Estimated by a model fitted to DFT

estimated HSE06 predicts that Br on S's site next to Zn on S's site in zinc-blende ZnS (space group F-43m) has a binding energy (positive if they attract) (Br_S(+1) + Zn_S(0) → Br_S–Zn_S(+1)) of 0.32 eV.